crystal & method & remark & result \\
\hline
amorphous Ge23Si27S38Se12 & ML-HSE & a learned potential made the glass & estimated bandgap energy with band tails omitted 2.3 eV \\
amorphous Fe19Sb60Te21 & ML-r2SCAN+D3 & a learned potential made the glass & estimated bandgap energy with band tails omitted 1.1 eV \\
Ga0.75Al0.25O1.5 glass & ML-HSE & a learned potential made the glass & estimated band gap including tail states 4.3 eV \\
amorphous As36Sb15Se49 & ML-HSE & a learned potential made the glass & estimated bandgap energy with band tails omitted 2.0 eV \\
amorphous Sb34Mg18Te48 & ML-HSE & a learned potential made the glass & estimated bandgap energy with band tails omitted 1.6 eV \\
Ga0.16As0.36S0.48 glass & ML-r2SCAN+D3 & a learned potential made the glass & estimated bandgap energy with band tails omitted 1.7 eV \\
SiScOxNy glass (Si:Sc = 86:14, O:N = 64:36) & ML-r²SCAN & a learned potential made the glass & estimated band gap including tail states 3.2 eV \\
SiMgOxNy glass (Si:Mg = 76:24, O:N = 93:7) & ML-HSE & a learned potential made the glass & estimated band gap including tail states 5.0 eV \\
amorphous Ga41Sb15Te44 & ML-r2SCAN+D3 & a learned potential made the glass & estimated bandgap energy with band tails omitted 1.3 eV \\
Ge0.19Si0.12Sb0.07Te0.31S0.31 glass & ML-r2SCAN+D3 & a learned potential made the glass & estimated bandgap energy with band tails omitted 1.4 eV \\
GaAlOxNy glass (Ga:Al = 91:9, O:N = 72:28) & ML-r²SCAN & a learned potential made the glass & estimated band gap including tail states 2.5 eV \\
Si0.51Y0.37Ti0.07Sr0.05O1.765 glass & ML-r²SCAN & a learned potential made the glass & estimated band gap including tail states 3.5 eV \\